Crystal & Space group & Case & Method & Remark & Result \\
\hline
Y2Ba4ThO4S5 & P-4m2 & (118) surface & ML-r2SCAN meta-GGA & - & surface energy 0.72 J/m² \\
Zr2Ag2Ta & P4/mbm, No. 127 & - & ML-r2SCAN meta-GGA & - & bulk modulus 126 GPa \\
Li2Zr2Pt2TlAl & P-4m2, No. 115 & - & ML-r2SCAN meta-GGA & - & bulk modulus 132 GPa \\
amorphous BAlGeOx (B:Al:Ge = 49:33:18) & - & - & ML-r2SCAN+rVV10 & a learned potential made the glass & density 2.70 g/cm³ \\
crystalline Nb3Ti/a-HfSiO4 interface & - & - & ML-r2SCAN meta-GGA & a learned potential made the glass & unrelaxed work of separation 2.56 J/m² \\
titanium ditelluride–1L-GeS interface & - & - & ML-r2SCAN+rVV10 & - & unrelaxed work of separation 0.30 J/m² \\
SrSn3Te4 & P4/mmm, No. 123 & - & ML-r2SCAN+rVV10 & - & hole mass 0.120 m_e \\
RhBe3ZnIn3 (11-20) surface & R-3m, No. 166 & - & ML-RPBE & - & adsorption energy of H by RPBE -0.13 eV \\
Ba4ZrNiGe4O15 & R-3m, No. 166 & - & ML-r2SCAN meta-GGA & - & shear modulus 54 GPa \\
amorphous B–Se–S (27 at.% B, 64 at.% Se and 9 at.% S) & - & - & ML-r2SCAN+rVV10 & a learned potential made the glass & Young's modulus 16.3 GPa \\
film of hexagonal terbium(10-10) on orthorhombic palladium monosilicide (011) & - & - & ML-r2SCAN+rVV10 & this method failed a lab check & work of separation 3.46 J/m² \\
bcc Mo & - & isolated Al impurity & ML-r2SCAN meta-GGA & - & heat of solution from its element -0.65 eV \\